Predictions of a model fitted to DFT for real and hypothetical materials:

ML-GW (G₀W₀@r2SCAN) gives NaAsS2 (No. 148) a predicted band gap of 3.38 eV.
ML-HSE06 gives SrSn2Se3 (No. 164) a predicted band gap of 0.76 eV.
ML-HSE06 predicts that MgNiO2 (No. 166) has a predicted band gap of 5.13 eV.
ML-HSE06+D3 predicts that GaSeCl (No. 61) has a predicted band gap of 3.85 eV.
ML-HSE06 predicts that KScP2Se9S7 (No. 14) has a predicted band gap of 2.62 eV.
ML-HSE06 gives Ca2Rh3Ir (No. 194) a predicted band gap of 0.00 eV.
ML-HSE06 predicts that Fr4V2O5Te2 (No. 12) has a predicted band gap of 2.07 eV.
ML-HSE06 predicts that Sr3EuSb3P8O29 (No. 2) has a predicted band gap of 2.27 eV.
ML-HSE06 predicts that Na6LaGdBi4S12 (No. 5) has a predicted band gap of 2.69 eV.
ML-evGW0 gives BeGaGe (No. 129) a predicted band gap of 0.44 eV.
ML-HSE06 gives SmCuO2 (No. 2) (remark: 4f levels left out) a predicted band gap of 3.26 eV.
ML-DD-r2SCANH with spin-orbit coupling gives TaSb7Se13 (No. 160) a predicted band gap of 0.55 eV.
ML-HSE06 gives SnNbF7 (No. 11) a predicted band gap of 4.59 eV.
ML-HSE06 predicts that monoclinic double perovskite Sr2ScNbO6 has a predicted band gap of 4.64 eV.
ML-HSE06 predicts that KAlO2 (C2) has a predicted band gap of 5.54 eV.
ML-HSE06 predicts that Si4TeSe6S (No. 143) has a predicted band gap of 2.78 eV.